Calculated results with some random noise added

Task: estimate the approximate HSE06 result for a single F atom replacing O with interstitial O as its nearest neighbour in HfO2 [Pca21] (remark: the host may rearrange around F_O–O_i(+1); F_O–O_i(-1) has rearranged away from the named sites).
Answer: +1/-1 level relative to the VBM 2.17 eV

Q: What does approximate HSE06 give for an oxygen interstitial beside a hafnium atom occupying an aluminum site in α-Al2O3?
A: The energy gain upon Hf_Al(+1) + O_i(-2) → Hf_Al–O_i(-1) is 2.58 eV.